Learned estimates of DFT results for possibly hypothetical materials (not calculations)

Calculations on Th4NpS10 [I4/m] with ML-r²SCAN yield a me* of 12.4 m₀.
Calculations on Na2TiF6 [P321] with ML-r²SCAN yield a me* of 43 m₀.
Calculations on TlSr2YCl8 [P-1] with ML-r2SCAN+rVV10 yield a me* of 1.90 m₀.
With ML-r2SCAN+rVV10, we obtain for LaAgSn2Ge3Se7 [P21/m] a me* of 0.36 m₀.
With ML-r2SCAN+U, we obtain for ZnInMoF6 [P312] a me* of 0.81 m₀.
With ML-r²SCAN, we obtain for Rb2AgInF6 [Fm-3m] a me* of 0.47 m₀.
With ML-r²SCAN, we obtain for CdBeS2 [Pmc21] a me* of 0.28 m₀.
With ML-r2SCAN+rVV10, we obtain for C20H18N8NiS4 [P-1] a me* of 8.1 m₀.